# Neural-network predictions for known or invented materials

Hf₃₅Al₁₂N₂₅ (C2/m) by ML-r²SCAN → bulk modulus 200 GPa
La2Ba2AsS2Se (P4mm) by ML-r²SCAN → bulk modulus 57 GPa
Ga6Pd7Rh16 (Fm-3m) by ML-r²SCAN → bulk modulus 217 GPa
Mg₂PdBi (Fm-3m) by ML-r²SCAN → bulk modulus 66 GPa
PbTa₂As₂O₉ (Fmm2) by ML-r²SCAN → bulk modulus 88 GPa
C₁₈H₁₆CuCa₂O₁₆ (P-1) by ML-r²SCAN+rVV10 → bulk modulus 29.6 GPa
KLa2AlTa2O10 (C2/c) by ML-r²SCAN → bulk modulus 86 GPa
MgTi₄N₅ (Immm) by ML-r²SCAN → bulk modulus 271 GPa